Rough figures, taken from calculations and perturbed at random

Crystal  Space group  System  Method  Remark  Result
monoclinic HfO2  -  nitrogen atom at an interstitial site beside titanium at a hafnium site  approximate HSE06  Ti_Hf–N_i can rearrange into a lower defect  ε(+2/+1) − E_V 1.8 eV
3C-SiC  -  single Si vacancy next to the V_C defect  approximate HSE06  v_Si can rearrange into a lower defect  energy released by the reaction v_C(+1) + v_Si(-1) → v_C–v_Si(0) 3.77 eV
wurtzite GaN  P63mc  C on Ga's site next to Fe on Ga's site  approximate HSE06  -  equilibrium binding energy at the valence band's top 0.14 eV
HfZrO4  Pc  nearest-neighbor pair of substitutional Sr on the Hf sublattice and a Sc atom occupying a Hf site, an ordered alloy  approximate HSE06  -  ε(0/-1) referenced to the valence band edge 0.83 eV